an ML model of the study of adsorption in HSE06 (starting from r²SCAN+rVV10's structures) predicts that SnMgCu$_{2}$S$_{4}$(0 0 1) in I-42m, No. 121 has an E$_{ads}$ of CO (HSE06) of -0.5 eV.
ML-RPBE predicts that SbTiSi(1 0 0) in P4/nmm, No. 129 has an E$_{ads}$(N) from RPBE of -1.0 eV.
ML-RPBE gives Al$_{2}$InTa(1 1 0) in P4/mmm, No. 123 an E$_{ads}$(S) from RPBE of -1.8 eV.
an ML model of the study of adsorption in HSE06 (starting from r²SCAN's structures) gives Co$_{3}$Ba(10-11) in P6$_{3}$/mmc, No. 194 a H adsorption energy (HSE06) of -0.5 eV.
ML-r²SCAN gives Pd$_{2}$SrMgAs$_{2}$(01-12) in P-3m1, No. 164 an E$_{ads}$ of CH$_{3}$ (r2SCAN) of 0.7 eV.
ML-RPBE gives sodalite-type Al$_{6}$Ca$_{4}$O$_{12}$Te(1 0 0) an E$_{ads}$(H) from RPBE of -0.3 eV.
ML-RPBE gives AuSn$_{9}$Ga$_{2}$CaBa$_{2}$(0001) in P-3m1, No. 164 an E$_{ads}$(O) from RPBE of 0.0 eV.
an ML model of the study of adsorption in HSE06 (starting from r²SCAN's structures) predicts that MnCo$_{2}$As$_{3}$(1 0 3) in Imm2, No. 44 has a N adsorption energy (HSE06) of 1.0 eV.
ML-RPBE predicts that the (10-110) surface of Bi2Sb2Se3 in R-3m has an E$_{ads}$(H) from RPBE of 0.4 eV.
ML-RPBE gives Mg$_{3}$BeSr(0 0 1) in I4mm, No. 107 an E$_{ads}$(N) from RPBE of -1.1 eV.
ML-r²SCAN gives Sr$_{3}$N$_{2}$(1 1 1) in Ia-3, No. 206 an E$_{ads}$ of NH$_{3}$ (r2SCAN) of -0.9 eV.
an ML model of the study of adsorption in HSE06+D4 (starting from r²SCAN's structures) predicts that the (1-10) surface of LaAu8Al2 in P-1 has an energy of adsorption of CO from the D4-corrected HSE06 hybrid functional of -0.8 eV.